Estimates, from a fitted model

For each compound: ML-estimated thermal conductivity k [W/(m K)]; ML-estimated melting temperature T_m [K]; ML-estimated Debye temperature Θ_D [kelvin]; ML-estimated highest zone-center phonon frequency [cm-1]
Mg1 Sb2 Zn2 = 2.04 1100 230 213
Y2Zr2Fe3O10 = 2.81 1900 470 714
Cs2 I3 Na1 = 0.56 800 120 111
Co3 Hf3 Sb4 = 4.66 1800 330 260
Mn1 O4 Si1 Sr1 = 2.17 1700 480 993
O5 Ta3 = 4.78 2400 420 730
Ge2 Na1 O6 Y1 = 3.56 1600 450 889
K1 La1 Te6 Ti2 = 0.54 1300 160 258